## HfCrKS4 (P2/m)
ML-DD-RSH-CAM with spin-orbit coupling results
predicted band gap: 2.65 eV

## Ca4Ge2Te3SeS4 (Cmmm)
ML-HSE06 results
predicted band gap: 1.39 eV

## NpTlNa2I6 (P213)
ML-HSE06 results
predicted band gap: 3.42 eV

## ZnCaGe2N4 (I-4)
ML-DD-r²SCANH with spin-orbit coupling results
predicted band gap: 3.63 eV

## HfLi5As3 (P21/c)
ML-HSE06 results
predicted band gap: 1.20 eV

## Ta3Li3OS2F12 (P4/n)
ML-HSE06 results
predicted band gap: 4.55 eV

## MgMn5O8 (I-4m2)
ML-HSE06 results
predicted band gap: 2.32 eV

## HgSb4Te7 (P-3m1)
ML-HSE06 results
predicted band gap: 0.11 eV

## AlGeO2 (R-3m)
ML-HSE06 results
predicted band gap: 0.00 eV

## Sr2Li6CaSn3S12 (I-42m)
ML-HSE06+D3 results
predicted band gap: 3.68 eV

## InMgLiF6 (P321)
ML-GW (G0W0@r²SCAN) results
predicted band gap: 10.19 eV

## C10H12O2 (P-1)
ML-HSE06 results
predicted band gap: 4.53 eV